Machine-learning estimates, not calculations

{"formula": "cubic CuI(100)/cubic PbS(100)", "xc": "surrogate r2SCAN+rVV10", "interfacial work of separation [J m⁻²]": 0.47}
{"formula": "cubic CoAl(110)/hexagonal Hf5Ge3(10-10)", "xc": "surrogate r2SCAN+rVV10", "interfacial work of separation [J m⁻²]": 4.07}
{"formula": "hexagonal TiB2(0001)/tetragonal Ta4N5(100)", "xc": "surrogate r2SCAN+rVV10", "interfacial work of separation [J m⁻²]": 4.48}
{"formula": "antiperovskite Ti3InN(100)/cubic HoTe(100)", "xc": "surrogate r2SCAN+rVV10", "interfacial work of separation [J m⁻²]": 2.19}
{"formula": "Fd-3m Bi2Ir2O7(110) on Pm-3m RbAu(110)", "xc": "surrogate r2SCAN+rVV10", "remark": "this method failed a lab check: work of separation", "interfacial work of separation [J m⁻²]": 1.22}
{"formula": "Pmmn Cu3Ge(100) on Cmce Ga(100)", "xc": "surrogate r2SCAN+rVV10", "interfacial work of separation [J m⁻²]": 1.82}
{"formula": "I4/mmm NbPd3(001) on Pbam Bi2Al4O9(100)", "xc": "surrogate r2SCAN+rVV10", "remark": "this method failed a lab check: work of separation", "interfacial work of separation [J m⁻²]": 0.58}
{"formula": "orthorhombic V2B3(111)/tetragonal AgLaOS(001)", "xc": "surrogate r2SCAN+rVV10", "remark": "this method failed a lab check: work of separation", "interfacial work of separation [J m⁻²]": 1.81}
{"formula": "body-centered tetragonal In(110)/cubic InAs(110)", "xc": "surrogate r2SCAN+rVV10", "remark": "this method failed a lab check: work of separation", "interfacial work of separation [J m⁻²]": 0.77}
{"formula": "P4/mmm MnPd(101) on Fm-3m La(100)", "xc": "surrogate r2SCAN+rVV10", "interfacial work of separation [J m⁻²]": 2.72}
{"formula": "cubic PbTiO3(110)/defect chalcopyrite ZnIn2Se4(100)", "xc": "surrogate r2SCAN+rVV10", "interfacial work of separation [J m⁻²]": 0.25}
{"formula": "Mg(0001) on S-ended Ti2SC(0001) (211 MAX structure)", "xc": "surrogate r2SCAN+rVV10", "remark": "this method has passed no lab check, and failed one on pairs that react", "interfacial work of separation [J m⁻²]": 1.86}
{"formula": "tetragonal InBi(001)/rhombohedral NiTiO3(10-11)", "xc": "surrogate r2SCAN+rVV10", "remark": "this method failed a lab check: work of separation", "interfacial work of separation [J m⁻²]": 0.64}
{"formula": "bcc Mo(110)/hexagonal Hf5Si3(10-10)", "xc": "surrogate r2SCAN+rVV10", "interfacial work of separation [J m⁻²]": 5.32}
{"formula": "F-43m AgI(110) on Pnma BaBr2(100)", "xc": "surrogate r2SCAN+rVV10", "interfacial work of separation [J m⁻²]": 0.25}
{"formula": "cubic SrCl2(111)/ε-GaSe(0001)", "xc": "surrogate r2SCAN+rVV10", "interfacial work of separation [J m⁻²]": 0.18}
{"formula": "P63/mmc Nb4AlC3(0001) on F-43m GaN(111)B", "xc": "surrogate r2SCAN+rVV10", "remark": "this method failed a lab check: work of separation", "interfacial work of separation [J m⁻²]": 4.55}
{"formula": "half-Heusler NbFeSb(110)/pyrochlore Lu2Sn2O7(110)", "xc": "surrogate r2SCAN+rVV10", "interfacial work of separation [J m⁻²]": 1.5}
{"formula": "fcc Pd(100)/tetragonal HfO2(100)", "xc": "surrogate r2SCAN+rVV10", "remark": "this method failed a lab check: work of separation", "interfacial work of separation [J m⁻²]": 1.46}
{"formula": "cubic CoSi2(110)/cubic ZrMo2(111)", "xc": "surrogate r2SCAN+rVV10", "interfacial work of separation [J m⁻²]": 4.6}
{"formula": "hexagonal TaSi2(10-10)/trigonal SiO2(01-11)", "xc": "surrogate r2SCAN+rVV10", "remark": "this method failed a lab check: work of separation", "interfacial work of separation [J m⁻²]": 2.33}
{"formula": "hexagonal WN(10-10)/rutile RuO2(101)", "xc": "surrogate r2SCAN+rVV10", "interfacial work of separation [J m⁻²]": 2.08}
{"formula": "Bi(0001)/SrMoO4(112) interface", "xc": "surrogate r2SCAN+rVV10", "remark": "this method failed a lab check: a work of adhesion's change between two substrates", "interfacial work of separation [J m⁻²]": 0.34}
{"formula": "orthorhombic Ca3SiO(001)/Th3P4-type Th3Sb4(110)", "xc": "surrogate r2SCAN+rVV10", "interfacial work of separation [J m⁻²]": 1.22}
{"formula": "orthorhombic Ni2Ge(001)/orthorhombic HfSi(001)", "xc": "surrogate r2SCAN+rVV10", "interfacial work of separation [J m⁻²]": 3.79}
{"formula": "cubic Fe4N(100)/tetragonal NbAs(001)", "xc": "surrogate r2SCAN+rVV10", "interfacial work of separation [J m⁻²]": 4.57}
{"formula": "monoclinic Ni3Sn4(20-1)/monoclinic Nb6C5(110)", "xc": "surrogate r2SCAN+rVV10", "interfacial work of separation [J m⁻²]": 2.92}
{"formula": "C2/m CoGe(100) on P4/mbm YB4(001)", "xc": "surrogate r2SCAN+rVV10", "interfacial work of separation [J m⁻²]": 2.84}
{"formula": "tetragonal Nb3Si2(100)/trigonal Zr5Te6(11-20)", "xc": "surrogate r2SCAN+rVV10", "interfacial work of separation [J m⁻²]": 2.76}
{"formula": "orthorhombic BaH2(001)/orthorhombic CaBr2(100)", "xc": "surrogate r2SCAN+rVV10", "interfacial work of separation [J m⁻²]": 0.54}
{"formula": "TaN(11-20) [P-62m]/rhombohedral RbTbS2(10-14)", "xc": "surrogate r2SCAN+rVV10", "remark": "this method failed a lab check: work of separation", "interfacial work of separation [J m⁻²]": 0.64}
{"formula": "β-Ta2N(10-10)/orthorhombic Nb5B6(010)", "xc": "surrogate r2SCAN+rVV10", "interfacial work of separation [J m⁻²]": 4.34}